These calculated values have been blurred a little, so none is exact.

At the approximate DFT (r2SCAN) level, the pairing energy (positive if bound) for Ge$_{Si}^{0}$ + O$_{N}^{+}$ -> (Ge$_{Si}$–O$_{N}$)$^{+}$ for the O-Ge pair (O$_{N}$–Ge$_{Si}$) in beta-Si$_3$N$_4$ is about -0.30 eV.
At the approximate DFT (r2SCAN) level, the pairing energy (positive if bound) for C$_{Si}^{0}$ + Ga$_{Si}^{-}$ -> (C$_{Si}$–Ga$_{Si}$)$^{-}$ for the Ga-C pair (Ga$_{Si}$–C$_{Si}$) in zinc-blende Si$_{0.5}$Ge$_{0.5}$ (F$\bar{4}$3m, ordered mixed crystal) (remark: C_Si–Ga_Si(-1) can rearrange into a lower defect; C_Si(0) can rearrange into a lower defect) is about -0.23 eV.
With the approximate hybrid DFT (HSE06) functional, the pairing energy (positive if bound) for Sc$_{Hf}^{0}$ + Ti$_{Hf}^{0}$ -> (Sc$_{Hf}$–Ti$_{Hf}$)$^{0}$ for Sc on Hf's site next to Ti on Hf's site in HfO2 (Pca21) works out to about 0.38 eV.
For S on O's site next to W on Hf's site in monoclinic HfO2 (P21/c) (remark: some electrons of S_O–W_Hf(-4) may be the host's own; some electrons of W_Hf(-3) may be the host's own; a level of S_O–W_Hf may be missing), the pairing energy (positive if bound) for E$_F$ at the CBM at the approximate hybrid DFT (HSE06) level of theory is 1.74 eV.
The predicted pairing energy (positive if bound) for La$_{Hf}^{-}$ + N$_{O}^{3+}$ -> (La$_{Hf}$–N$_{O}$)$^{2+}$ for La on Hf's site next to N on O's site in monoclinic HfO2 (P21/c) (remark: La_Hf–N_O(+2) has rearranged away from the named sites; the host may rearrange around La_Hf–N_O(+2); the host may rearrange around N_O(+3)), using approximate hybrid DFT (HSE06), is 1.30 eV.
The pairing energy (positive if bound) for Al$_{Si}^{-}$ + C$_{O}^{2-}$ -> (Al$_{Si}$–C$_{O}$)$^{3-}$ for Al on Si's site next to C on O's site in α-quartz SiO2 (P3221) (remark: Al_Si–C_O(-3) has rearranged away from the named sites; Al_Si–C_O(-3) may not be converged), according to approximate hybrid DFT (HSE06), is -1.28 eV.
